| formula | symmetry | functional | density of states at the Fermi level with spin-orbit coupling [per eV per atom] |
|---|---|---|---|
| V5Mn4Rh | P4/mmm | ML-r2SCAN | 0.642 |
| Th2Cu3AuAs4 | P-4m2 | ML-r2SCAN | 0.290 |
| La5SiB2 | P6/mmm | ML-r2SCAN | 0.77 |
| Sn3IrTe8 | C2/m | ML-r2SCAN+rVV10 | 0.319 |
| Ca2Zn3AuGa4 | P-4m2 | ML-r2SCAN | 0.354 |
| Mg6Ni2Bi | Immm | ML-r2SCAN | 0.407 |
| HfCu8Rh3 | R3m | ML-r2SCAN | 0.606 |
| Mn2BiO2 | I4/mmm | ML-r2SCAN | 0.195 |